Machine-learning estimates, not calculations

crystal, functional, remark, result
orthorhombic CaBr2 (010) on top of cubic BP (100), surrogate r²SCAN+rVV10, -, interface separation energy 0.4 J/m²
Pm-3m ScPt(110) on I-4 Zr3Te(110), surrogate r²SCAN+rVV10, -, interface separation energy 3 J/m²
Pm-3m ScAl3(111) on Fm-3m NdSe(100), surrogate r²SCAN+rVV10, -, interface separation energy 1.4 J/m²
bcc K (100) on top of cubic Laves phase NdPt2 (110), surrogate r²SCAN+rVV10, -, interface separation energy 1.1 J/m²
R-3m RbTbSe2(0001) on R-3m Ge4As2Te7(0001), surrogate r²SCAN+rVV10, -, interface separation energy 0.3 J/m²
Fe (110) on top of TiO2 (001) (brookite type), surrogate r²SCAN+rVV10, this method failed a lab check: a work of adhesion's change between two substrates, work of interfacial separation per unit area 2 J/m²
rutile IrO2 (100) on top of cubic Rb2Se (110), surrogate r²SCAN+rVV10, this method failed a lab check: work of separation, interface separation energy 1.2 J/m²
kagome CoSn (10-10) on top of trigonal TiSe2 (0001), surrogate r²SCAN+rVV10, -, interface separation energy 1 J/m²
Ag (001) on top of MoN-terminated δ-MoN-type MoN (11−20), surrogate r²SCAN+rVV10, "this method has passed no lab check, and failed one on pairs that react", work of interfacial separation per unit area 2.2 J/m²
Pm-3m TmMg(110) on Fd-3m C(110), surrogate r²SCAN+rVV10, this method failed a lab check: work of separation, interface separation energy 4.1 J/m²
TaN (10-10) (P-62m) on top of rhombohedral CaSnF6 (01-12), surrogate r²SCAN+rVV10, this method failed a lab check: work of separation, interface separation energy 3 J/m²
A15 Nb3Au (111) on top of hexagonal MoTe2 (0001), surrogate r²SCAN+rVV10, this method failed a lab check: work of separation, interface separation energy 1.4 J/m²
tetragonal ZrO2 (001) on top of trigonal SiO2 (01-11), surrogate r²SCAN+rVV10, -, interface separation energy 2.1 J/m²
rhombohedral Zr3O (10-11) on top of L12 HfIr3 (100), surrogate r²SCAN+rVV10, -, interface separation energy 5.6 J/m²
Pd (001) on top of baryte-type BaSO4 (100), surrogate r²SCAN+rVV10, this method failed a lab check: a work of adhesion's change between two substrates, work of interfacial separation per unit area 0.6 J/m²
C15 YRh2 (100) on top of α-W (111), surrogate r²SCAN+rVV10, -, interface separation energy 4.6 J/m²
R-3c LaCuO3(01-12) on P6/mmm YSi2(10-10), surrogate r²SCAN+rVV10, -, interface separation energy 5.4 J/m²
cubic ScB12 (100) on top of monoclinic CoGe (001), surrogate r²SCAN+rVV10, -, interface separation energy 4 J/m²
tetragonal Mo3B2 (201) on top of orthorhombic SiSe2 (010), surrogate r²SCAN+rVV10, this method failed a lab check: work of separation, interface separation energy 1.5 J/m²
hexagonal Hf2S (0001) on top of orthorhombic LaYO3 (110), surrogate r²SCAN+rVV10, this method failed a lab check: work of separation, interface separation energy 2.1 J/m²
hexagonal MoC (10-10) on top of defect chalcopyrite ZnAl2Se4 (001), surrogate r²SCAN+rVV10, this method failed a lab check: work of separation, interface separation energy 1 J/m²
tetragonal KN3 (112) on top of rock-salt LiF (100), surrogate r²SCAN+rVV10, -, interface separation energy 0.4 J/m²
hexagonal YGa2 (0001) on top of trigonal Sb2Te (0001), surrogate r²SCAN+rVV10, -, interface separation energy 2.1 J/m²
hexagonal NbN (10-10) on top of rock-salt NiO (100), surrogate r²SCAN+rVV10, this method failed a lab check: work of separation, interface separation energy 2.5 J/m²
tetragonal Ba2CaWO6 (110) on top of tetragonal ZnGa2Te4 (001), surrogate r²SCAN+rVV10, -, interface separation energy 1.1 J/m²
cubic TiC (100) on top of cubic RbCaF3 (110), surrogate r²SCAN+rVV10, this method failed a lab check: work of separation, interface separation energy 0.7 J/m²
rhombohedral PtTe (0001) on top of orthorhombic NiSi (011), surrogate r²SCAN+rVV10, -, interface separation energy 1 J/m²
cubic Ag3PO4 (110) on top of cubic GaSb (110), surrogate r²SCAN+rVV10, -, interface separation energy 1 J/m²
cubic YB6 (110) on top of orthorhombic CuTe (001), surrogate r²SCAN+rVV10, -, interface separation energy 0.9 J/m²
α2-Ti3Al (10-10) on top of SiC (110) (F-43m), surrogate r²SCAN+rVV10, this method failed a lab check: work of separation, interface separation energy 3.9 J/m²
cubic LaMg2 (111) on top of cubic LaPb3 (111), surrogate r²SCAN+rVV10, -, interface separation energy 1.7 J/m²
fluorite-type DyH2 (111) on top of orthorhombic Mo2C (101), surrogate r²SCAN+rVV10, -, interface separation energy 2.9 J/m²